Crystal  Symmetry  Theory  Result
Sc6Sb5S  No. 12  ML-r²SCAN+rVV10  cohesive energy with SOC 4.8 eV atom⁻¹
MnS2  No. 205  ML-DFT (r2SCAN)  CB1–CB2 separation within the CBM spin channel 0.0 eV
La5Nb2O9(O2)  No. 15  ML-DFT (r2SCAN)  12 component of the elastic stiffness tensor in Voigt notation 96 GPa
YAgZn4  No. 63  ML-DFT (r2SCAN)  66 component of the elastic stiffness tensor in Voigt notation 35 GPa